Calculated results with some random noise added

With approximate HSE06, we obtain for S on N's site next to a vacancy of N in wurtzite AlN in P63mc a transition level ε(+/0) measured from the VBM of 3.88 eV.

With approximate HSE06, we obtain for the Al-Be pair (Al(Ga)–Be(Ga)) in monoclinic gallium oxide an association energy (positive = bound) for (Al(Ga)–Be(Ga))^+ formed from Al(Ga)^0 + Be(Ga)^+ of -0.18 eV.

With approximate HSE06, we obtain for Au on Si's site next to interstitial vanadium (V, which isn't a vacancy) in diamond cubic Si in Fd-3m an association energy (positive = bound) for (Au(Si)–vanadium(i))^2+ formed from Au(Si)^0 + vanadium(i)^2+ of 0.77 eV.

Calculations on N on O's site next to a vacancy of O in HfZrO4 in Pc (an ordered alloy) with approximate HSE06 (remark: a level of N_O–v_O may be missing) yield a transition level ε(+/0) measured from the VBM of 3.96 eV.

Calculations on the Si-vacancy pair (Si(Al)–V(O)) in corundum (alumina) with approximate HSE06 (remark: Si_Al–v_O can rearrange into a lower defect) yield an association energy (positive = bound) for E_F at the VBM of -0.69 eV.

With approximate HSE06, we obtain for Na on Cd's site next to P on Te's site in zinc-blende CdTe in F-43m an association energy (positive = bound) for (Na(Cd)–P(Te))^2- formed from Na(Cd)^- + P(Te)^- of -0.51 eV.

Calculations on La on Hf's site next to Ta on Hf's site in HfO2 in Pca21 with approximate HSE06 (remark: some electrons of La_Hf–Ta_Hf(-6) may be the host's own; La_Hf–Ta_Hf(-6) may not be converged; some electrons of Ta_Hf(-5) may be the host's own; Ta_Hf(-5) may not be converged) yield an association energy (positive = bound) for (La(Hf)–Ta(Hf))^6- formed from La(Hf)^- + Ta(Hf)^5- of 0.01 eV.

With approximate HSE06, we obtain for an As dopant on an In site in zinc-blende indium phosphide a transition level ε(+/0) measured from the VBM of 0.72 eV.

Calculations on Mn migration by the interstitial mechanism in Y2O3 in Ia-3 (bixbyite, charge +3, unpaired electrons: 4) with approximate HSE06 (remark: r2SCAN's barrier changed by -0.33 eV from the smaller supercell to the larger, so it may not be converged in the cell's size) yield a migration barrier for 3D diffusion of 0.97 eV.

With approximate HSE06, we obtain for Si on La's site next to Sr on La's site in hexagonal La2O3 in P-3m1 an association energy (positive = bound) for neutral pair from neutral constituents of 4.5 eV.

Calculations on the B-F pair (B(Ga)–F(i)) in wurtzite gallium nitride with approximate HSE06 (remark: B_Ga–F_i can rearrange into a lower defect; F_i can rearrange into a lower defect) yield an association energy (positive = bound) for (B(Ga)–F(i))^- formed from B(Ga)^0 + F(i)^- of 0.04 eV.

With approximate HSE06, we obtain for the Cl-O pair (Cl(C)–O(i)) in 4H-silicon carbide an association energy (positive = bound) for (Cl(C)–O(i))^0 formed from Cl(C)^0 + O(i)^0 of 2.91 eV.

With approximate HSE06, we obtain for the Al-vacancy pair (Al(Ge)–V(O)) in alpha-quartz germanium dioxide an association energy (positive = bound) for (Al(Ge)–V(O))^0 formed from Al(Ge)^- + V(O)^+ of 1.43 eV.

Calculations on C on S's site next to P on S's site in 2H-MoS2 in P63/mmc with approximate HSE06 yield an association energy (positive = bound) for neutral pair from neutral constituents of 0.77 eV.

With approximate r2SCAN, we obtain for Ir-vacancy-assisted migration of Ir-site Mg in fcc iridium a migration barrier for 3D diffusion of 2.43 eV.

Calculations on a vacancy of O next to interstitial H in anatase TiO2 in I41/amd with approximate HSE06 (remark: the atom fills the vacancy) yield a transition level ε(3+/+) measured from the VBM of 3.56 eV.

With approximate HSE06, we obtain for the Zn-H pair (Zn(Ga)–H(i)) in monoclinic IGZO in P2/m (ordered arrangement of the alloy atoms) an association energy (positive = bound) for E_F at the CBM of 0.5 eV.

With approximate HSE06, we obtain for Ge on Zr's site next to Ti on Zr's site in monoclinic ZrO2 in P21/c a transition level ε(+/0) measured from the VBM of 1.18 eV.

Calculations on the N-vacancy pair (N(O)–V(O)) in α-quartz silica in P3221 with approximate HSE06 yield an association energy (positive = bound) for E_F at the CBM of -0.25 eV.

With approximate r2SCAN, we obtain for Zn-vacancy-assisted migration of Zn-site Cu in zinc-blende ZnTe (doubly negative, unpaired electrons: 1) (remark: At the lowest form or the saddle a carrier is only weakly bound, and spreads over much of the supercell) a migration barrier for 3D diffusion of 1.75 eV.

Calculations on interstitial Mn (Mn(i)) diffusion in wurtzite zinc oxide (doubly positive, unpaired electrons: 5) with approximate HSE06 yield a migration barrier for 3D diffusion of 0.95 eV.

Calculations on interstitial Al (Al(i)) diffusion in rhombohedral lithium tantalate (triply positive) with approximate r2SCAN yield a barrier to migration along the (0 0 1) plane of 2.79 eV.

Calculations on As on Ge's site next to C on Ge's site in diamond-cubic Ge in Fd-3m with approximate HSE06 yield a transition level ε(0/-) measured from the VBM of 0.1 eV.

Calculations on the vacancy-H pair (V(S)–H(i)) in 2H-tungsten disulfide with approximate HSE06 yield a transition level ε(0/-) measured down from the CBM of 1.1 eV.